Approximate values: calculated results with some random noise added.

The approximate DFT-HSE06 result for the complex binding energy for neutral pair from neutral constituents (isolated defects minus complex) of the (Nb(Mo)–Se(S)) defect complex in molybdenite (MoS2) (P63/mmc) is about 0.1 eV.
For the (Ga(Si)–O(i)) defect complex in 4H-SiC (P63mc), the approximate DFT-HSE06 complex binding energy for (Ga(Si)-O(i))^0 formed from Ga(Si)^- + O(i)^+ (isolated defects minus complex) is 1.34 eV.
Note on the In0.5Al0.5As/In0.5Ga0.5As(001) heterostructure with an interfacial As atom replaced by Te (incorporated dose: 1.44x10^14 at/cm2): partition energy E_part (in In0.5Al0.5As − in In0.5Ga0.5As) with approximate DFT-r2SCAN is about 0.28 eV.
Applied to F migration by the interstitial mechanism in InGaZnO4 (P2/m, ordered crystalline, charge -1), approximate DFT-r2SCAN gives the migration energy along [0 1 0] as 0.51 eV.
The approximate r2SCAN+rVV10 with HSE06 band edges functional places the valence band step from the top layer to the bottom layer for SnS on SnS2 (remark: unreliable, as it has next to no gap; this method failed a lab check: barrier for holes) at -2.4 eV.
System: interstitial H (H(i)) diffusion in fcc Al; functional: approximate DFT-r2SCAN; 3D migration barrier: 0.17 eV.
The approximate DFT-r2SCAN functional places the lowest calculated energy vs. the NN pair (charge 0, separation 3.15 Å) for the (F(O)–Li(Be)) defect complex in bromellite (BeO) at 0.97 eV.
Q: What is the approximate DFT-HSE06 charge-state transition level (3+/0) under the CBM for the (C(N)–Sc(Al)) defect complex in w-AlN? A: 4.8 eV.
For Ta-vacancy-assisted migration of Ta-site Mg in bcc Ta, approximate DFT-r2SCAN gives the E_bind of the vacancy-impurity complex (attractive if > 0) as about 0.22 eV.
The short answer is that the approximate DFT-HSE06 ΔE (main interface site → interstitial site in bulk Si0.25Ge0.75) for the Cl interstitial at the interface between the Ge layer and the underlying Si0.25Ge0.75(001) (incorporated dose: 1.59x10^14 at/cm2) (remark: another sort of site lies lower; the alloy is an ordered stand-in) is 0.0 eV.
Entry for the MoS2 monolayer/V(110) interface (remark: the sheet didn't stay whole): approximate r2SCAN+rVV10 unrelaxed work of adhesion = 2.61 J/m2.
At the approximate DFT-r2SCAN level, the 3D migration barrier for interstitial Fe (Fe(i)) diffusion in bixbyite In2O3 (3+ charge state, unpaired electrons: 5) is about 0.9 eV.
For the 3D migration barrier for Si-vacancy-assisted migration of Si-site O in 3C-SiC (neutral charge state, unpaired electrons: 2) (remark: The search reached its limit of time before it had tried every likely hop, so a lower path is likelier than usual; In r2SCAN the search met a form with two or more host atoms on other elements' sites, 4.7 eV under the path's top; The r2SCAN search in 128 sites also met a path whose top is at only about 6.1 eV; If the spin changes on the way, to 0 unpaired electrons, the barrier in r2SCAN could be as low as 4.90 eV, or lower if opposite spins part; If the spin changes on the way, to 0 unpaired electrons, the barrier in HSE06 could be as low as 5.23 eV, or lower if opposite spins part; In r2SCAN, in the smaller cell, this record's own spin lies at only 5.03 eV at the highest saddle of the path with 0 unpaired electrons), the approximate DFT-HSE06 value is 7.63 eV.
The entry for B for Ge in plane 5 (site 3, with 1 Ge and 3 Si as neighbours) at a contact of amorphous Ti0.50(Si,Ge)0.50 on Si0.5Ge0.5, sample 4 records the approximate HSE06 with spin–orbit coupling energy change on segregation from the bulk as about -0.3 eV.
At the approximate DFT-r2SCAN level, the ΔE_seg per defect for a Σ3(111) grain boundary in Ir with Si for its roomy atom, in a 3-fold cell is about 0.0 eV.
For reference, the approximate DFT-r2SCAN migration energy along [0 0 1] for O-vacancy-assisted migration of O-site F in rutile GeO2 (3+ charge state) (remark: The guest and the vacancy have formal charges of one sign, so they may repel, and be kept together only by the definition) is 1.82 eV.
If you need the conduction band step from the first layer to the second layer for a NaNb0.75Ta0.25O3/SrTiO3 heterostructure grown on NaTa0.25Nb0.75O3(001) (remark: this method failed a lab check: barrier for electrons), approximate dielectric-dependent hybrid with spin–orbit coupling gives 0.39 eV.
